* barium aluminum telluride (BaAl₆Te₁₀) in C2, #5: ML-r2SCAN+rVV10 energy spacing of the two uppermost valence bands 0.087 eV
* sodium tin sulfide (Na₄Sn₃S₈) in C2/c, #15: ML-r2SCAN+rVV10 energy spacing of the two uppermost valence bands 0.003 eV
* calcium niobium sulfide (CaNb₂S₄) in Pbcm, #57: ML-r2SCAN energy spacing of the two uppermost valence bands 0.433 eV
* Cs-Rb-Mg-Sn compound CsRb₃Mg₂Sn₂ in Pm, #6: ML-r2SCAN energy spacing of the two uppermost valence bands 0.276 eV